Q: What does ML-r²SCAN+rVV10 with HSE06 band edges give for Au(110)/1L ZrSe3 (remark: this method failed a lab check)?
A: The n-type barrier height is 0.3 eV.

Q: What does ML-r²SCAN+rVV10 with HSE06 band edges give for graphite/1L BiOI (remark: this method failed a lab check)?
A: The n-type barrier height is -0.1 eV.

Task: estimate the ML-r²SCAN+rVV10 with HSE06 band edges result for As(01-12)/1L MoSi2N4 (remark: this method failed a lab check).
Answer: n-type barrier height 0.8 eV

Task: estimate the ML-r²SCAN+rVV10 with HSE06 band edges result for monolayer ZrSe2 on TiC(100) (remark: this method failed a lab check).
Answer: n-type barrier height 0.3 eV

Task: estimate the ML-r²SCAN+rVV10 with HSE06 band edges result for Zr(10-10)/1L WS2 (remark: this method failed a lab check).
Answer: n-type barrier height 0.8 eV

Task: estimate the ML-r²SCAN+rVV10 with HSE06 band edges result for Td-WTe2/1L MoTe2 (remark: this method failed a lab check).
Answer: n-type barrier height 1.0 eV

Q: What does ML-r²SCAN+rVV10 with HSE06 band edges give for IrO2(110)/1L TiS3 (remark: this method failed a lab check)?
A: The n-type barrier height is 0.1 eV.

Q: What does ML-r²SCAN+rVV10 with HSE06 band edges give for monolayer ZrSe2 on Td-MoTe2 (remark: this method failed a lab check)?
A: The n-type barrier height is 0.2 eV.

Q: What does ML-r²SCAN+rVV10 with HSE06 band edges give for Zr(0001)/1L ZrS2 (remark: this method failed a lab check)?
A: The n-type barrier height is 0.6 eV.

Task: estimate the ML-r²SCAN+rVV10 with HSE06 band edges result for HfN(100)/1L MoSSe (S side down) (remark: this method failed a lab check).
Answer: n-type barrier height 0.4 eV

Q: What does ML-r²SCAN+rVV10 with HSE06 band edges give for monolayer SnSe on PtTe2 (remark: this method failed a lab check)?
A: The n-type barrier height is 0.9 eV.

Task: estimate the ML-r²SCAN+rVV10 with HSE06 band edges result for monolayer SnS on Hf(0001) (remark: this method failed a lab check).
Answer: n-type barrier height 1.1 eV

Q: What does ML-r²SCAN+rVV10 with HSE06 band edges give for Pd(110)/1L Bi2Se3 (remark: this method failed a lab check)?
A: The n-type barrier height is -0.4 eV.

Q: What does ML-r²SCAN+rVV10 with HSE06 band edges give for RuAl(110)/1L PtTe2 (remark: this method failed a lab check)?
A: The n-type barrier height is 1.0 eV.

Q: What does ML-r²SCAN+rVV10 with HSE06 band edges give for Ni(111)/1L ZrS2 (remark: this method failed a lab check)?
A: The n-type barrier height is 0.5 eV.

Q: What does ML-r²SCAN+rVV10 with HSE06 band edges give for monolayer MoSi2N4 on Ni(111) (remark: this method failed a lab check)?
A: The n-type barrier height is 0.2 eV.

Task: estimate the ML-r²SCAN+rVV10 with HSE06 band edges result for MoSi2(110)/1L MoSSe (Se side down) (remark: this method failed a lab check).
Answer: n-type barrier height 0.7 eV

Task: estimate the ML-r²SCAN+rVV10 with HSE06 band edges result for Cd(0001)/1L Bi2Se3 (remark: this method failed a lab check).
Answer: n-type barrier height -0.9 eV

Task: estimate the ML-r²SCAN+rVV10 with HSE06 band edges result for Os(0001)/1L GeSe (remark: this method failed a lab check).
Answer: n-type barrier height 0.9 eV

Task: estimate the ML-r²SCAN+rVV10 with HSE06 band edges result for Bi(0001)/1L MoSe2 (remark: this method failed a lab check).
Answer: n-type barrier height 0.3 eV

Q: What does ML-r²SCAN+rVV10 with HSE06 band edges give for Al(110)/1L BiOBr (remark: this method failed a lab check)?
A: The n-type barrier height is -0.5 eV.

Task: estimate the ML-r²SCAN+rVV10 with HSE06 band edges result for Zr(0001)/1L GaSe (remark: this method failed a lab check).
Answer: n-type barrier height 1.6 eV

Q: What does ML-r²SCAN+rVV10 with HSE06 band edges give for Nb(100)/1L PdSe2 (remark: this method failed a lab check)?
A: The n-type barrier height is 1.3 eV.

Q: What does ML-r²SCAN+rVV10 with HSE06 band edges give for As(0001)/1L GaSe (remark: this method failed a lab check)?
A: The n-type barrier height is 1.0 eV.

Q: What does ML-r²SCAN+rVV10 with HSE06 band edges give for Ga(010)/1L phosphorene (remark: this method failed a lab check)?
A: The n-type barrier height is 0.6 eV.

Q: What does ML-r²SCAN+rVV10 with HSE06 band edges give for TaS2/1L MoSi2N4 (remark: this method failed a lab check)?
A: The n-type barrier height is 2.0 eV.

Task: estimate the ML-r²SCAN+rVV10 with HSE06 band edges result for Cu3Au(111)/1L Bi2Se3 (remark: this method failed a lab check).
Answer: n-type barrier height -0.8 eV

Q: What does ML-r²SCAN+rVV10 with HSE06 band edges give for VN(100)/1L GaSe (remark: this method failed a lab check)?
A: The n-type barrier height is 0.5 eV.

Task: estimate the ML-r²SCAN+rVV10 with HSE06 band edges result for Hf(0001)/1L Sb2Te3 (remark: this method failed a lab check).
Answer: n-type barrier height -0.2 eV

Q: What does ML-r²SCAN+rVV10 with HSE06 band edges give for monolayer GaSe on PdBi2 (remark: this method failed a lab check)?
A: The n-type barrier height is 0.5 eV.

Task: estimate the ML-r²SCAN+rVV10 with HSE06 band edges result for VS2/1L SnSe2 (remark: this method failed a lab check).
Answer: n-type barrier height 0.5 eV